Surrogate-model predictions

ML-estimated r2SCAN+rVV10 gives a film of P-4m2 AlInAs2(100) [zincblende (110)] on I-43d Sc4C3(110) a work of separation W_sep of 2.3 J m-2.

ML-estimated r2SCAN+rVV10 gives C2/c NdB3O6(10-1) on Cmcm DyCl3(010) a work of separation W_sep of 0.37 J m-2.

ML-estimated r2SCAN+rVV10 predicts that Pnma FeB(001) on Fm-3m YH2(110) has a work of separation W_sep of 1.85 J m-2.

ML-estimated r2SCAN+rVV10 predicts that Fm-3m TbTe(100) on Fm-3m Co2MnSn(100) has a work of separation W_sep of 2.58 J m-2.

ML-estimated r2SCAN+rVV10 gives a film of Fm-3m ScAs(100) on Pnnm CaCl2(110) (remark: this method failed a lab check: work of separation) a work of separation W_sep of 0.47 J m-2.

ML-estimated r2SCAN+rVV10 predicts that a film of C2/c ZrMo2O8(001) on Pnma LaFeO3(100) has a work of separation W_sep of 1.3 J m-2.

ML-estimated r2SCAN+rVV10 gives a film of P213 ZrOS(110) on I-42d ZnSnP2(110) a work of separation W_sep of 1.27 J m-2.

ML-estimated r2SCAN+rVV10 predicts that Fm-3m Pt(111) on Fm-3m Rb2SnCl6(100) (remark: this method failed a lab check: work of separation) has a work of separation W_sep of 0.39 J m-2.

ML-estimated r2SCAN+rVV10 predicts that a film of P42/mnm IrO2(100) on I4/mmm NbGa3(001) has a work of separation W_sep of 3.32 J m-2.

ML-estimated r2SCAN+rVV10 predicts that P4/mmm CoPt(001) on I4/mmm Gd2BiO2(103) has a work of separation W_sep of 2.54 J m-2.

ML-estimated r2SCAN+rVV10 gives a film of P63/mmc WSe2(0001) on I4mm Pb2ZrTiO6(100) [perovskite (110)] a work of separation W_sep of 0.35 J m-2.

ML-estimated r2SCAN+rVV10 predicts that a film of Fddd TiSi2(111) on Pm-3n V3Si(110) has a work of separation W_sep of 5.11 J m-2.